Values estimated by a neural network for materials that may not exist (not simulated directly)

When Mg₂Ni₂Sr (space group Immm) is calculated with ML-r2SCAN meta-GGA, the minimum unscreened ħω_p over polarizations is 3.65 eV.

We ran ML-r2SCAN meta-GGA on Sr₂Au₃PdAl₄ (space group P4̄m2) and found that its minimum unscreened ħω_p over polarizations is 3.37 eV.

We ran ML-r2SCAN meta-GGA on NiGaSn (space group R3̄m) and found that its minimum unscreened ħω_p over polarizations is 6.61 eV.

We ran ML-r2SCAN meta-GGA on YNi₁₂Zn₆ (space group R3̄m) and found that its minimum unscreened ħω_p over polarizations is 3.08 eV.

We ran ML-r2SCAN+U on SrBiNi2O6 (space group I4mm) and found that its minimum unscreened ħω_p over polarizations is 1.66 eV.

We ran ML-r2SCAN meta-GGA on CaLaIr₄ (space group F4̄3m) and found that its minimum unscreened ħω_p over polarizations is 3.23 eV.

When HfCuGe (space group Pnma) is calculated with ML-r2SCAN meta-GGA, the minimum unscreened ħω_p over polarizations is 3.01 eV.

When Ir₃Sn₂ (space group P4̄m2) is calculated with ML-r2SCAN meta-GGA, the minimum unscreened ħω_p over polarizations is 2.22 eV.

When Sc₈NP₃Se₄ (space group R3̄m) is calculated with ML-r2SCAN meta-GGA, the minimum unscreened ħω_p over polarizations is 2.64 eV.

We ran ML-r2SCAN meta-GGA on BaIrP₃ (space group Pmn2₁) and found that its minimum unscreened ħω_p over polarizations is 1.78 eV.

We ran ML-r2SCAN meta-GGA on CrFe₅Rh₆ (space group Immm) and found that its minimum unscreened ħω_p over polarizations is 3.62 eV.

We ran ML-r2SCAN+rVV10 on SrIrAs (space group Pmm2) and found that its minimum unscreened ħω_p over polarizations is 1.94 eV.

We ran ML-r2SCAN meta-GGA on AsTeSe (space group C2/m) and found that its minimum unscreened ħω_p over polarizations is 0.84 eV.

We ran ML-r2SCAN meta-GGA on Ge₃Al₂ (space group R3̄m) and found that its minimum unscreened ħω_p over polarizations is 3.44 eV.

We ran ML-r2SCAN meta-GGA on TiZnCu₉W₄ (space group Imm2) and found that its minimum unscreened ħω_p over polarizations is 2.61 eV.

We ran ML-r2SCAN meta-GGA on MnAl₂Ni₂Ru₃ (space group P4̄3m) and found that its minimum unscreened ħω_p over polarizations is 3.26 eV.